{"compound": "CeCaCrN4", "space_group": "P2_1/m", "method": "ML-r2SCAN shifted to the HSE06 gap", "birefringence at 589 nm": 0.44}
{"compound": "KCoS2", "space_group": "P-3m1", "method": "ML-r2SCAN shifted to the HSE06 gap", "birefringence at 589 nm": 0.62}
{"compound": "C12H6Y4O2Te2", "space_group": "P21/c", "method": "ML-r2SCAN+rVV10 shifted to the HSE06 gap", "birefringence at 589 nm": 0.52}
{"compound": "W6Cl10O", "space_group": "P212121", "method": "ML-r2SCAN+rVV10 shifted to the HSE06 gap", "birefringence at 589 nm": 0.049}
{"compound": "Cs2VO(P2O7)", "space_group": "Pnma", "method": "ML-r2SCAN+U shifted to the HSE06 gap", "birefringence at 589 nm": 0.066}
{"compound": "SrMg14ZnO16", "space_group": "Pmmm", "method": "ML-r2SCAN shifted to the HSE06 gap", "birefringence at 589 nm": 0.0197}
{"compound": "In2Ti4O11", "space_group": "P-1", "method": "ML-r2SCAN+U shifted to the HSE06 gap", "birefringence at 589 nm": 0.114}
{"compound": "C4H12N2O13Ba2", "space_group": "P-1", "method": "ML-r2SCAN+rVV10 shifted to the HSE06 gap", "birefringence at 589 nm": 0.128}
{"compound": "La2TcO5", "space_group": "I4/m", "method": "ML-r2SCAN shifted to the HSE06 gap", "birefringence at 589 nm": 0.33}
{"compound": "Ba3P6Pb2Se5S18", "space_group": "C2/m", "method": "ML-r2SCAN+rVV10 shifted to the HSE06 gap", "birefringence at 589 nm": 0.160}
{"compound": "BaBi2S4", "space_group": "R-3m", "method": "ML-r2SCAN shifted to the HSE06 gap with spin–orbit coupling", "birefringence at 589 nm": 0.43}
{"compound": "Ca4BiSe2I", "space_group": "I4/mmm", "method": "ML-r2SCAN+rVV10 shifted to the HSE06 gap", "birefringence at 589 nm": 0.087}
{"compound": "LiLa4AuO8", "space_group": "Cmmm", "method": "ML-r2SCAN shifted to the HSE06 gap", "birefringence at 589 nm": 0.157}
{"compound": "LiAgGe2Sb2S6", "space_group": "I41/amd", "method": "ML-r2SCAN+rVV10 shifted to the HSE06 gap", "birefringence at 589 nm": 0.55}
{"compound": "BeCl2", "space_group": "I-42d", "method": "ML-r2SCAN+rVV10 shifted to the HSE06 gap", "birefringence at 589 nm": 0.0107}
{"compound": "LiCd3Si3BO11", "space_group": "P-4m2", "method": "ML-r2SCAN shifted to the HSE06 gap", "birefringence at 589 nm": 0.0134}